Machine-learning estimates, not calculations

film of ScPd₃(110) on Zn(0001) by ML-r²SCAN+rVV10 => work of separation 3 J/m^2
film of TlAgTe(001) on ZrS₂(0001) by ML-r²SCAN+rVV10 => work of separation 0.3 J/m^2
film of Ca₄Sb₂O(001) on BiGaO₃(001) by ML-r²SCAN+rVV10 => work of separation 0.7 J/m^2
film of Pt(100) on NiMnSb(100) by ML-r²SCAN+rVV10 => work of separation 4.4 J/m^2
Ni(111)/ZrC(001) interface by ML-r²SCAN+rVV10 (remark: this method has passed no lab check, and failed one on pairs that react) => work of separation 3.1 J/m^2
P3121 BaZnO2(10-10) on Fm-3m AgBr(111) by ML-r²SCAN+rVV10 => work of separation 0.9 J/m^2
film of VB₂(101̄1) on BiTi₈O₇(010) by ML-r²SCAN+rVV10 => work of separation 2.5 J/m^2
film of AuSn(101̄1) on Ag₃PS₄(100) by ML-r²SCAN+rVV10 (remark: this method failed a lab check: work of separation) => work of separation 0.8 J/m^2
P42/mnm MoO2(101) on Fm-3m Pd(111) by ML-r²SCAN+rVV10 => work of separation 2.5 J/m^2
Fm-3m NdSe(100) on Pm-3m ZrRu(110) by ML-r²SCAN+rVV10 => work of separation 2 J/m^2
film of Ti₅Si₃(0001) on SrSiO₃(101̄) by ML-r²SCAN+rVV10 (remark: this method failed a lab check: work of separation) => work of separation 1.2 J/m^2
film of WN(0001) on Tm₂O₂S(0001) by ML-r²SCAN+rVV10 (remark: this method failed a lab check: work of separation) => work of separation 2.7 J/m^2
Ag(001)/W₂B(101) interface by ML-r²SCAN+rVV10 (remark: this method has passed no lab check, and failed one on pairs that react) => work of separation 3 J/m^2
Pt₃Sn(111)/Al-ended LiAlO₂(101) interface by ML-r²SCAN+rVV10 (remark: this method failed a lab check: a work of adhesion's change between two substrates) => work of separation 1.3 J/m^2
film of Nb₃Te₄(101̄0) on NiAs(101̄0) by ML-r²SCAN+rVV10 => work of separation 1.2 J/m^2
Hf(0001)/Zr-ended SrZrO₃(010) interface by ML-r²SCAN+rVV10 (remark: this method failed a lab check: a work of adhesion's change between two substrates) => work of separation 2 J/m^2
film of CuTe(001) on AgAlO₂(112̄0) by ML-r²SCAN+rVV10 (remark: this method failed a lab check: work of separation) => work of separation 0.4 J/m^2
Fm-3m Ac(100) on Pm-3m KMgF3(100) by ML-r²SCAN+rVV10 (remark: this method failed a lab check: work of separation) => work of separation 0.7 J/m^2
film of Ti₃Ge(101) on CdZnTe₂(100) [zincblende (110)] by ML-r²SCAN+rVV10 (remark: this method failed a lab check: work of separation) => work of separation 1.7 J/m^2
film of HoMg(110) on Mg(101̄0) by ML-r²SCAN+rVV10 => work of separation 1.6 J/m^2
film of Zr₅Ge₃(101̄0) on YPt₃(100) by ML-r²SCAN+rVV10 => work of separation 4.8 J/m^2
Na(110)/Ta-ended tungsten carbide-structured TaN(0001) interface by ML-r²SCAN+rVV10 (remark: this method has passed no lab check, and failed one on pairs that react) => work of separation 1.8 J/m^2
CoAl(110)/ZnWO₄(010) interface by ML-r²SCAN+rVV10 (remark: this method failed a lab check: a work of adhesion's change between two substrates) => work of separation 1.2 J/m^2
film of ZrTe(101̄0) on W₂B(001) by ML-r²SCAN+rVV10 => work of separation 2.6 J/m^2